Machine-learning estimates, not calculations

The rhenium–iron complex (Re_Hf–Fe_Hf) in polar orthorhombic hafnium oxide [Pca2_1, No. 29] was studied in ML-HSE06 hybrid DFT (remark: shallow levels aren't counted), where its transition level above valence band (-3/-4) equals 5.26 eV.
Within ML-HSE06 hybrid DFT, the manganese–scandium complex (Mn_i–Sc_Si) in 4H-silicon carbide [P6_3mc, No. 186] (remark: shallow levels aren't counted) is found to have a transition level above valence band (0/-1) of 2.57 eV.